# Approximate values from a learned model for real and hypothetical materials

formula & symmetry & system & method & remark & result \\
\hline
monoclinic technetium tetrachloride & C2/m & - & ML-r²SCAN+rVV10 & without LO-TO splitting & highest Γ-point phonon frequency 385 cm-1 \\
hexagonal SrAuIn & P$\bar{6}$m2 & - & ML-r²SCAN & - & formation energy from the elements -0.71 eV/atom \\
TiN(001) on an O-terminated PdCoO$_2$(0001) (delafossite type) substrate & - & - & ML-r²SCAN+rVV10 & this method failed a lab check & work of separation 2.94 J/m2 \\
orthorhombic TaNi$_5$Be$_2$ & Cmmm & - & ML-r²SCAN & - & formation energy from the elements -0.31 eV/atom \\
Al$_{0.4375}$In$_{0.5625}$As/Al$_{0.375}$Ga$_{0.625}$As$_{0.6875}$Sb$_{0.3125}$ interface, pseudomorphic on InP(001) & - & - & ML-HSE06 + SOC & this method failed a lab check & band offset CBM(second layer) − CBM(first layer) 0.26 eV \\
Si$_2$N$_2$O(010)/AgScO$_2$(0001) & - & - & ML-r²SCAN+rVV10 & this method failed a lab check & work of separation 1.46 J/m2 \\
Ia-3 Lu2O3(110) on Ia-3 Dy2O3(110) & - & - & ML-r²SCAN+rVV10 with HSE06 band edges & 4f levels left out & band offset VBM(film) − VBM(substrate) 0.14 eV \\
melt-quenched amorphous (Ga$_2$O$_3$)$_{0.429}$(ZnO)$_{0.457}$(SiO$_2$)$_{0.114}$ & - & - & ML-r²SCAN & a learned potential made the glass & total dielectric constant (electronic + ionic) 11.0 \\
tetragonal Ag$_4$SnSb & P4mm & - & ML-r²SCAN & - & formation energy from the elements 0.08 eV/atom \\
P63/mmc Sr(10-10) on F-43m BeS(110), fit 3 & - & - & ML-r²SCAN+rVV10 & this method failed a lab check & work of separation 0.77 J/m2 \\
monoclinic ordered Sr$_{0.5}$Ca$_{1.5}$DyTaO$_6$ & C2/m & (11$\bar{1}$) slab & ML-r²SCAN & 4f levels left out & E$_{vac}$ − E$_{VBM}$ 5.09 eV \\
melt-quenched amorphous (SiO$_2$)$_{0.724}$(CaO)$_{0.195}$(P$_2$O$_5$)$_{0.081}$ & - & - & ML-r²SCAN & a learned potential made the glass & total dielectric constant (electronic + ionic) 5.32 \\
BaMgBiSbO6 & P21 & (001) surface & ML-r²SCAN & - & surface energy γ 0.90 J/m2 \\
monoclinic Ga$_2$AlVO$_6$ & C2/c & - & ML-r²SCAN+U & - & m$_h$ 14.2 m_e \\
monoclinic K$_2$Mg$_2$ZrSe$_6$ & C2/m & - & ML-r²SCAN+rVV10 & - & estimated band gap 1.24 eV \\
BL VTe$_2$ & - & - & ML-r²SCAN+rVV10 & this method failed a lab check & work of separation 0.361 J/m2 \\